According to ML-r2SCAN+rVV10, amorphous SnO2–SiO2–Ga2O3 (72.2 mol% SnO2, 24.7 mol% SiO2, 3.1 mol% Ga2O3) (remark: a learned potential made the glass) has a density of 5.42 g/cm³. According to ML-r2SCAN+rVV10, amorphous HfO2-SiO2 (molar ratio 98:2) (remark: a learned potential made the glass) has a density of 9.39 g/cm³. According to ML-r2SCAN+rVV10, amorphous Ti58La22Nb20 oxide (remark: a learned potential made the glass) has a density of 4.75 g/cm³. According to ML-r2SCAN+rVV10, amorphous WO3–B2O3–P2O5 (69.3 mol% WO3, 17 mol% B2O3, 13.7 mol% P2O5) (remark: a learned potential made the glass) has a density of 4.27 g/cm³. According to ML-r2SCAN, amorphous Fe69Ta17Hf14 (at.%) (remark: a learned potential made the glass) has a density of 11.14 g/cm³. According to ML-r2SCAN+rVV10, amorphous Si55La26Zr19 oxynitride with 16% N (remark: a learned potential made the glass) has a density of 4.28 g/cm³. At the ML-r2SCAN+rVV10 level, amorphous TiO2–In2O3 (83 mol% TiO2, 17 mol% In2O3) (remark: a learned potential made the glass) shows a density of 4.80 g/cm³. According to ML-r2SCAN+rVV10, amorphous SiO2–P2O5–Y2O3 (61.1 mol% SiO2, 27.8 mol% P2O5, 11.1 mol% Y2O3) (remark: a learned potential made the glass) has a density of 2.79 g/cm³. At the ML-r2SCAN+rVV10 level, amorphous Ge62In17La10Ti11 oxide (remark: a learned potential made the glass) shows a density of 4.86 g/cm³. According to ML-r2SCAN+rVV10, amorphous Zr0.91B0.09O1.02N0.62 (remark: a learned potential made the glass) has a density of 5.40 g/cm³. According to ML-r2SCAN+rVV10, amorphous Si9Te60Se7S24 (at.%) (remark: a learned potential made the glass) has a density of 4.63 g/cm³. According to ML-r2SCAN+rVV10, amorphous Al2O3–K2O (71 mol% Al2O3, 29 mol% K2O) (remark: a learned potential made the glass) has a density of 2.61 g/cm³.